* intermetallic Ca₅Pt₂ (C2/c): ML-r2SCAN shear modulus of elasticity 16.3 GPa
* SrLi2As2Pd2F22 (P42/nmc), Au on Li's site, in the growth that favours it most: ML-r2SCAN with HSE06 band edges (remark: further charges may be stable) defect formation energy at mid-gap 1.05 eV
* Mg3MoN4 (I-42m): ML-r2SCAN optical dielectric constant 5.07
* zirconium chromium tungsten oxide (ZrCrWO₆) (Cmmm), at 300 K: ML-r2SCAN+U lattice thermal conductivity κl in the absence of isotopic disorder 15.5 W m⁻¹ K⁻¹
* Sc₉GaSn₂Ru₂Rh₄ (P2/m): ML-r2SCAN shear modulus of elasticity 51 GPa
* CaZrO₃/BaSnₓTi₁₋ₓO₃ (x = 0.25) heterojunction on SrTiO₃(001): an ML model of a dielectric-dependent hybrid + spin-orbit coupling (remark: this method failed a lab check) barrier height for electrons going from the first layer to the second layer -2.29 eV
* 1L-HfSe₂ supported on NbSe₂: ML-r2SCAN+rVV10 with HSE06 band edges (remark: this method failed a lab check) n-type barrier height 0.88 eV
* Mg₆Zr₅In₄GaNi₂ (P2/m): ML-r2SCAN, quasi-harmonic to first order mean linear thermal expansion coefficient at 300 K from r2SCAN 12.6 ×10⁻⁶ K⁻¹
* indium chromium tungsten oxide (In₂CrWO₈) (Cmmm): ML-r2SCAN+U and HSE06 static εr 36.8
* Cs₂SiTe₄ (Pnma), (101) surface: ML-r2SCAN ionization potential 4.05 eV
* intermetallic MnAg₃In₄ (P3̄m1): ML-r2SCAN shear modulus of elasticity 19.7 GPa
* hafnium aluminum gallium nitride (Hf₄Al₃GaN₂) (Cm): ML-r2SCAN, from the Fermi surface mean intraband plasma frequency 3.50 eV
* ScTi₇Al₄₂V₇Sn (C2): ML-r2SCAN estimated bandgap energy 0.00 eV
* glassy Ir₁₁Si₄₈H₄₁ (at.%, mass density 1.981 g cm⁻³): ML-r2SCAN+rVV10 (remark: a learned potential made the glass) Young's modulus (Y) 71 GPa
* Ti2Bi2N (P-3m1), (10-12) surface: ML-r2SCAN E_vac − EF 4.03 eV
* AlₓGa₁₋ₓN (x = 0.125)/In₀.₁₂₅Al₀.₃₁₂₅Ga₀.₅₆₂₅N heterojunction on GaN(0001): ML-HSE06 + spin-orbit coupling (remark: this method failed a lab check) barrier height for electrons going from the first layer to the second layer -0.16 eV
* Mg₃Rh₂Ag₂CdSb₄ (Pm), (010) surface: ML-RPBE RPBE adsorption energy of H -0.14 eV
* chromium cobalt molybdenum oxide (CrCoMoO₆) (P1), at 300 K: ML-r2SCAN+U lattice thermal conductivity κl in the absence of isotopic disorder 12.0 W m⁻¹ K⁻¹
* intermetallic La₂AgIn₇ (P4mm): ML-r2SCAN incompressibility 58 GPa
* 1L-α-In₂Se₃ (tetrahedral In down) supported on Ir(111): ML-r2SCAN+rVV10 with HSE06 band edges (remark: this method failed a lab check) n-type barrier height 0.58 eV
* intermetallic Pd₃Cu₄Au₂ (C2/m): ML-r2SCAN shear modulus of elasticity 48.1 GPa
* CuAl2SiTe6 (C2): ML-r2SCAN+rVV10 (remark: without LO-TO splitting) highest phonon wavenumber at q = 0 (without LO–TO splitting) 383 cm^-1
* calcium iodide (CaI₂) (Pm): ML-r2SCAN+rVV10 electron effective mass m* 0.89 mₑ
* Pb(AsF₆)₂ (P4̄m2): ML-r2SCAN+rVV10 (remark: without LO-TO splitting) highest phonon wavenumber at q = 0 (without LO–TO splitting) 743 cm^-1
* HfZr4As3 (Pnma): ML-r2SCAN, quasi-harmonic to first order mean linear thermal expansion coefficient at 300 K from r2SCAN 9.0 ×10⁻⁶ K⁻¹
* SrSc4CdSi2Se8 (P21/c): ML-r2SCAN and r2SCAN+rVV10 optical dielectric constant 10.0
* TlHBr₂ (I4/mcm): ML-r2SCAN+rVV10 E_form -0.61 eV per atom
* SrCu2SiS4 (P63/mmc): ML-r2SCAN electronic contribution to the dielectric constant from r2SCAN 5.94
* intermetallic NiAg₇ (P2₁/m): ML-r2SCAN incompressibility 112 GPa
* glassy Ga₂O₃–Y₂O₃ (57 mol% Ga₂O₃, 43 mol% Y₂O₃): ML-r2SCAN (remark: a learned potential made the glass) E_form -2.85 eV per atom
* samarium platinum germanide (SmPt₃Ge) (P4/nmm): ML-r2SCAN shear modulus of elasticity 59 GPa
* Ba₂Lu₂CuGeO₈ (P2₁/c), (001) surface, from the bulk band edges: ML-r2SCAN ionization potential 4.81 eV